Neural-network predictions (not simulated directly).

Task: estimate the ML-r²SCAN result for the MgTa<sub>2</sub>O<sub>6</sub> (010) surface (Pbcn).
Answer: E<sub>vac</sub> − E<sub>VBM</sub> 7.8 eV

Q: What does ML-r²SCAN give for the SbPO<sub>2</sub>Cl<sub>6</sub> (010) surface (Pmmn)?
A: The E<sub>vac</sub> − E<sub>VBM</sub> is 8.0 eV.

Q: What does ML-r2SCAN+rVV10 give for the SrCaTi<sub>2</sub>O<sub>6</sub> (230) surface (Pmn2<sub>1</sub>)?
A: The E<sub>vac</sub> − E<sub>VBM</sub> is 6.3 eV.

Task: estimate the ML-r²SCAN result for the Al<sub>2</sub>TaO<sub>5</sub> (001) surface (P2<sub>1</sub>/c).
Answer: E<sub>vac</sub> − E<sub>VBM</sub> 4.6 eV